According to ML-hybrid DFT (HSE06), In4Se3S (space group #186) has a high-frequency dielectric constant ε∞ of 6.68.

According to ML-DFT (r2SCAN), a neutral Ga vacancy in Pd5Ga3 (space group Pbam) (Ga-rich) has a formation energy E_f of 1.52 eV.

At the ML-r²SCAN+rVV10 with HSE06 band edges level, AlAs(111)A on BiSe2(10-1) shows a valence band discontinuity ΔEv (positive if higher in the film) of -0.37 eV.

At the ML-DFT (r2SCAN) level, the (111) surface plane of In5Bi2Te (space group #42) shows a work function φ of 4.06 eV.

At the ML-r²SCAN with hybrid band edges level, an amorphous Y2Ti2O7 gate dielectric on AlGaAs2 (remark: a learned potential made the glass; this method failed a lab check) shows an electron tunneling barrier of 0.53 eV.

At the ML-hybrid DFT (HSE06) level, FeSb2Mo6 (space group #136) shows an estimated energy gap of 0.00 eV.

According to ML-DFT (r2SCAN), phosphorus in aluminum at 550 K has a free energy of solute segregation to grain boundaries of -0.59 eV.

At the ML-r²SCAN+rVV10 with HSE06 band edges level, the NiTe2(0001)/Ba4As2O(001) contact, lattice match 3 (remark: this method failed a lab check) shows a barrier height ΦBn of 0.83 eV.

At the ML-DFT (r2SCAN) level, Tm3Hf6Sc32Co27 (space group #28) (remark: 4f levels left out) shows an estimated energy gap of 0.00 eV.

According to ML-r²SCAN+U, with HSE06's ε∞, LaBi2CaO6 (space group #2) has a total (electronic + ionic) dielectric constant of 26.3.

According to ML-r²SCAN+rVV10, the (041) surface plane of Na3LiBr4 (space group #65) has an ionization energy of 6.63 eV.

According to an ML model of a dielectric-dependent hybrid with spin–orbit coupling, KTa0.75Sb0.25O3/Sr0.5Pb0.5Zr0.5Ti0.5O3 on Ba0.5Pb0.5TiO3(001) (remark: this method failed a lab check) has a conduction band discontinuity ΔEc (positive if higher in the second layer) of 0.57 eV.